Surrogate-model predictions

* Al2O3 (space group R-3c), K migration by the vacancy mechanism, corundum, on Al's site, paired with a vacancy of Al, charge -5: ML-r²SCAN migration barrier 2.62 eV
* ferroelectric orthorhombic HfO$_2$, Hf-site B adjacent to Hf-site Ta: estimated HSE06 E$_{bind}$ (Fermi level at the host's own trapped hole's level, energy cost of separating the pair) 0.18 eV